Estimated by a model fitted to DFT

Q: What does ML-r2SCAN+rVV10 give for Mg2Sn(111) (Fm-3m) covered by CdS(100) (F-43m)?
A: The work of separation per unit area is 1.3 J m-2.

Task: estimate the ML-r2SCAN+rVV10 result for Ni3B(010) (Pnma) covered by TaN(10-10) (P-62m).
Answer: work of separation per unit area 4.5 J m-2

Q: What does ML-r2SCAN+rVV10 give for BaMg2As2(0001) (P-3m1) covered by GaAs(111)B (F-43m)?
A: The work of separation per unit area is 1.3 J m-2.

Q: What does ML-r2SCAN+rVV10 give for BiTi8O7(010) (Cmmm) covered by Ru(0001) (P6_3/mmc)?
A: The work of separation per unit area is 3.1 J m-2.

Task: estimate the ML-r2SCAN+rVV10 result for KAuO2(011) (Pmmm) covered by SiO2(10-10) (P3_221).
Answer: work of separation per unit area 1.5 J m-2

Q: What does ML-r2SCAN+rVV10 give for P63/mmc NiSb(10-11) on Fm-3m KBr(110) (remark: this method failed a lab check: work of separation)?
A: The work of separation per unit area is 0.6 J m-2.

Q: What does ML-r2SCAN+rVV10 give for CsCl(100) (Pm-3m) covered by ThN(100) (Fm-3m) (remark: this method failed a lab check: work of separation)?
A: The work of separation per unit area is 0.5 J m-2.

Q: What does ML-r2SCAN+rVV10 give for ScSi(010) (Cmcm) covered by Ni2Si(001) (Pnma)?
A: The work of separation per unit area is 3.5 J m-2.

Task: estimate the ML-r2SCAN+rVV10 result for Pnna GeAsSe(001) on P212121 ZnO2H2(101).
Answer: work of separation per unit area 0.3 J m-2

Task: estimate the ML-r2SCAN+rVV10 result for Na2PtO2(011) (Immm) covered by Nb6C5(11-1) (C2/m) (remark: this method failed a lab check: work of separation).
Answer: work of separation per unit area 2.4 J m-2

Task: estimate the ML-r2SCAN+rVV10 result for CoPt(001) (P4/mmm) covered by NbPd3(001) (I4/mmm).
Answer: work of separation per unit area 6.1 J m-2

Task: estimate the ML-r2SCAN+rVV10 result for SrGa2Te4(010) (Cccm) covered by Sn(101) (I4_1/amd) (remark: this method failed a lab check: work of separation).
Answer: work of separation per unit area 0.5 J m-2